Surrogate-model predictions

| Crystal | Space group | Case | Functional | Result |
|---|---|---|---|---|
| Ge | Fd-3m | diffusing Ba interstitials [+2], diamond-cubic | ML-HSE06 | diffusion barrier 1.47 eV |
| TiN | Fm-3m | Ni migration by the vacancy mechanism, rock-salt, on N's site, paired with a vacancy of N | ML-estimated r2SCAN | kinetic barrier to long-range diffusion 4.25 eV |
| litharge-type SnO | - | vacancy-mediated As_O (V_O partner) with charge -1 | ML-estimated HSE06 | rate-limiting migration barrier 2.8 eV |
| Al2O3 | R-3c | cobalt migration by the interstitial mechanism, corundum, charge +2 | surrogate r2SCAN | long-range migration barrier 3.2 eV |
| ZnTe | F-43m | +4 state of diffusing W interstitials, zinc-blende | ML-estimated HSE06 | migration barrier 1.66 eV |
| cuprite Cu2O | - | Be_i [0] | ML-estimated r2SCAN | migration barrier 0.8 eV |
| NiSi2 | Fm-3m | Ga_Si–V_Si pair, fluorite-type | ML-estimated r2SCAN | kinetic barrier to long-range diffusion 1.67 eV |
| MgO | Fm-3m | interstitial Na diffusion, rock-salt, charge +1 | surrogate r2SCAN | migration barrier 1.18 eV |
| CdTe | F-43m | Mn migration by the interstitial mechanism, zinc-blende, charge +3 | surrogate r2SCAN | migration barrier 0.79 eV |
| zinc-blende GaP | - | Mn_i^0 | surrogate r2SCAN | migration enthalpy 0.55 eV |
| Si | Fd-3m | Pt(i) in charge state +2, diamond-cubic | ML-estimated r2SCAN | migration barrier 0.85 eV |
| Hf0.5Zr0.5O2 in hafnia's polar orthorhombic form, with Hf and Zr in alternate (001) planes | - | Cr_int in the +1 charge state | estimated HSE06 | migration energy 2.21 eV |
| TaC | - | C-site In with an adjacent C vacancy, rock-salt | estimated r2SCAN | migration barrier 4.66 eV |
| SiO2 | P3221 | interstitial B atom [+1], α-quartz | ML-predicted HSE06 | migration enthalpy 1.68 eV |
| ZnO | - | +3 state of diffusing Mo interstitials, wurtzite | ML-HSE06 | hopping barrier for long-range diffusion 1.28 eV |
| Sc2O3 | - | C(O) diffusing via V(O) [0], bixbyite | surrogate r2SCAN | activation energy for migration 2.02 eV |
| zinc-blende GaAs | - | interstitially diffusing Fe with charge +3 | surrogate r2SCAN | migration barrier 0.86 eV |
| BAs | F-43m | Ag migration by the interstitial mechanism, zinc-blende, charge 0 | surrogate HSE06 | long-range migration barrier 1.08 eV |
| In2O3 | Ia-3 | mobile interstitial P in the +1 charge state, bixbyite | ML-r2SCAN | rate-limiting migration barrier 1.51 eV |
| YOF | R-3m | Ta migration by the vacancy mechanism, rhombohedral, on Y's site, paired with a vacancy of Y, charge -1 | ML-estimated r2SCAN | migration barrier 3.33 eV |
| SiC | F-43m | Ca migration by the vacancy mechanism, 3C, on Si's site, paired with a vacancy of Si, charge +2 | surrogate r2SCAN | migration barrier 5.58 eV |
| ZrO2 | - | Ni substituting Zr and migrating via a Zr vacancy with charge +2, monoclinic | surrogate r2SCAN | kinetic barrier to long-range diffusion 2.93 eV |
| rutile GeO2 | - | interstitially diffusing Fe, q = +1 | ML-HSE06 | activation energy for migration 0.36 eV |
| Y2O3 | Ia-3 | migration of interstitial phosphorus, bixbyite, charge +3 | ML-estimated r2SCAN | kinetic barrier to long-range diffusion 1.78 eV |